Task: estimate the ML-r2SCAN+rVV10 result for glassy boron magnesium lutetium oxide (B<sub>0.59</sub>Mg<sub>0.29</sub>Lu<sub>0.12</sub>O<sub>1.355</sub>) (remark: a learned potential made the glass).
Answer: formation energy per atom -2.8 eV/atom

Q: What does ML-r2SCAN give for SrCaScInTe4 (R3m)?
A: The static k value is 26.

Q: What does ML-r2SCAN+rVV10 give for tetragonal Ca<sub>2</sub>ZnN<sub>2</sub>(001) covered by rhombohedral Bi(01-12) (remark: this method failed a lab check)?
A: The ideal work of separation is 0.6 J/m².

Q: What does ML-r2SCAN give for LaIr5 on InAlAs2(001)?
A: The interface energy per unit area is -0.5 J/m².

Task: estimate the ML-r2SCAN with HSE06's shift result for glassy C-As-Te (31 at.% As and 21 at.% Te, balance C) (remark: a learned potential made the glass; this method failed a lab check).
Answer: estimated Tauc gap 1.6 eV

Task: estimate the ML-r2SCAN result for a dilute Mn solute in Pd (Fm-3m).
Answer: dissolution energy from the elemental solute -1.6 eV

Q: What does ML-r2SCAN+rVV10 give for monolayer HfS2 on TiSe2?
A: The W<sub>ad</sub> (unrelaxed) is 0.3 J/m².

Task: estimate the ML-r2SCAN result for SrTiTeO5 (Cm).
Answer: shear modulus μ 38 GPa

Task: estimate the ML-RPBE result for the (001) surface of Hf8C3N4 (C2/m).
Answer: energy of hydrogen adsorption with the revised Perdew–Burke–Ernzerhof (RPBE) functional -0.6 eV

Q: What does ML-r2SCAN give for Cu<sub>2</sub>Y<sub>3</sub>Ge<sub>3</sub> (Cmcm)?
A: The intraband plasma frequency is 2.5 eV.

Q: What does ML-r2SCAN+rVV10 give for glassy S-Se-Zn (39 at.% Se and 18 at.% Zn, balance S) (remark: a learned potential made the glass)?
A: The material density is 3.5 g/cm^3.

Task: estimate the ML-HSE06 result for RhGa<sub>2</sub>AsSe<sub>2</sub>S<sub>2</sub> (P-1).
Answer: estimated energy gap 1.6 eV

Task: estimate the ML-HSE06 on a learned potential's paths result for interstitial As (As<sub>i</sub>) diffusion in AsTe<sub>2</sub> (P2<sub>1</sub>/c) (ion charge: 2, path: the easiest).
Answer: activation energy for migration 0.4 eV

Q: What does ML-r2SCAN give for Ni<sub>5</sub>V<sub>12</sub>Ti<sub>3</sub>Tb<sub>8</sub>C<sub>24</sub> (I2<sub>1</sub>2<sub>1</sub>2<sub>1</sub>)?
A: The ΔH<sub>f</sub> is -0.6 eV/atom.

Task: estimate the ML-RPBE result for the (10-12) surface of Y2GdO3 (P-3m1).
Answer: energy of hydrogen adsorption with the revised Perdew–Burke–Ernzerhof (RPBE) functional -0.7 eV

Task: estimate the ML-r2SCAN+rVV10 result for CaAl (Cmcm).
Answer: ΔH<sub>f</sub> -0.3 eV/atom

Task: estimate the ML-r2SCAN result for amorphous Zn44H56 at 2.042 g/cm³ (remark: a learned potential made the glass).
Answer: zero-frequency dielectric constant 13

Q: What does ML-HSE06 give for CuC<sub>4</sub>H<sub>4</sub>O<sub>4</sub>·H<sub>2</sub>O (Pmn2<sub>1</sub>)?
A: The estimated energy gap is 4.1 eV.

Q: What does ML-r2SCAN give for HfPo (P4/nmm)?
A: The shear modulus μ is 20 GPa.

Q: What does ML-r2SCAN give for amorphous Si47Sc40Mg13 oxide (remark: a learned potential made the glass)?
A: The formation energy per atom is -3.2 eV/atom.

Q: What does ML-r2SCAN give for Sc3Ir on amorphous SiO2 (remark: a learned potential made the glass; this method failed a lab check)?
A: The eWF is 3.3 eV.

Q: What does ML-PBEsol give for a (001) slab of Co<sub>2</sub>UGe<sub>2</sub> (P4/nmm)?
A: The work function φ is 3.9 eV.

Task: estimate the ML-r2SCAN result for Pd<sub>3</sub>Ag<sub>12</sub>Mn<sub>24</sub>Ti (Cm).
Answer: intraband plasma frequency 2.4 eV

Q: What does ML-r2SCAN+rVV10 give for Ba<sub>4</sub>SbAs<sub>2</sub> (Pm-3m)?
A: The ΔH<sub>f</sub> is -1.2 eV/atom.